Surrogate-model predictions

Within ML-estimated r2SCAN, As substituting O and migrating via a O vacancy in charge state -1 in HfSiO4 (I41/amd) (zircon-type) is found to have a hopping barrier for long-range diffusion of 4.01 eV. Within surrogate r2SCAN, Ar_int(0) in ZnO (P63mc) (wurtzite) is found to have a kinetic barrier to long-range diffusion of 0.78 eV. Within surrogate r2SCAN, migration of interstitial Y in MgO (Fm-3m) (rock-salt, charge +1) is found to have a migration enthalpy of 1.32 eV. Within ML-predicted r2SCAN, mobile interstitial C in the +2 charge state in ZnTe (zinc-blende) is found to have an energy barrier for diffusion (excluding formation) of 0.69 eV. C on interstitial sites with charge -2 in zinc-blende CdTe was studied in ML-estimated r2SCAN, where its migration enthalpy equals 0.86 eV. Within estimated r2SCAN, interstitial Cr diffusion in WSe2 (P63/mmc) (bulk 2H, charge +1) is found to have a migration barrier of 0.94 eV. The Cu_Ca–V_Ca complex, q = -2 in CaF2 (fluorite-type) was studied in ML-estimated r2SCAN, where its migration barrier equals 1.78 eV. Within ML-predicted r2SCAN, interstitial Se diffusion in Al2O3 (R-3c) (corundum, charge +2) is found to have a kinetic barrier to long-range diffusion of 2.49 eV. Interstitial Mo, q = 0 in AlN (wurtzite) was studied in estimated r2SCAN, where its diffusion barrier equals 2.26 eV. Within ML-estimated HSE06, Al on interstitial sites in charge state +1 in LiTaO3 (R3c) (rhombohedral) is found to have a long-range migration barrier of 1.31 eV. Interstitial Sb atoms with charge 0 in zinc-blende ZnSe was studied in ML-predicted HSE06, where its migration barrier equals 0.63 eV. Vacancy-mediated Sr diffusion in AlAs (F-43m) (zinc-blende, on Al's site, paired with a vacancy of Al, charge -4) was studied in ML-predicted HSE06, where its migration barrier equals 2.3 eV. Within estimated HSE06, interstitial He diffusion in InP (F-43m) (zinc-blende, charge 0) is found to have a diffusion barrier of 0.78 eV. Within surrogate HSE06, vacancy-mediated Be diffusion in SnO2 (P42/mnm) (rutile, on Sn's site, paired with a vacancy of Sn, charge -6) is found to have an energy barrier for diffusion (excluding formation) of 1.83 eV. Within ML-predicted r2SCAN, Ru migration by the interstitial mechanism in SiC (F-43m) (3C, charge +3) is found to have a migration energy of 2.91 eV. Migration of interstitial N in YF3 (Pnma) (orthorhombic, charge +1) was studied in surrogate r2SCAN, where its migration barrier equals 1 eV. The 0 state of Cu interstitial in La2O3 (hexagonal) was studied in estimated HSE06, where its rate-limiting migration barrier equals 0.48 eV. The Cd_Sc-V_Sc pair, q = -4 in Sc2O3 (bixbyite) was studied in ML-r2SCAN, where its energy barrier for diffusion (excluding formation) equals 2.38 eV. Zr hopping via vacancies in Au (Fm-3m) (fcc, on Au's site, paired with a vacancy of Au) was studied in surrogate r2SCAN, where its migration barrier equals 0.9 eV. Within surrogate r2SCAN, S_Al bound to a nearest-neighbour Al vacancy in fcc Al is found to have a migration barrier of 1.02 eV. Within surrogate r2SCAN, vacancy-mediated Hf_Zn (V_Zn partner) carrying total charge -2 in zinc-blende ZnS is found to have an energy barrier for diffusion (excluding formation) of 1.61 eV. Co atom at an interstitial site with charge +1 in InGaZnO4 (ordered crystalline) was studied in estimated r2SCAN, where its energy barrier for diffusion (excluding formation) equals 0.43 eV. Fe on Be moving with a neighbouring V_Be with charge -1 in wurtzite BeO was studied in surrogate r2SCAN, where its hopping barrier for long-range diffusion equals 2.16 eV. Within surrogate r2SCAN, Fe migration by the interstitial mechanism in HfZrO4 (Pc) (ordered ferroelectric, charge 0) is found to have a diffusion barrier of 1.46 eV.